Values estimated by a neural network:

Within ML-r2SCAN meta-GGA, Yb₂MnFeO₆ (P2₁/c) is found to have a bulk modulus of elasticity of 188 GPa.
La₄AlGa₃Ni₄ (R3m) was studied in ML-r2SCAN meta-GGA, where its bulk modulus of elasticity equals 73 GPa.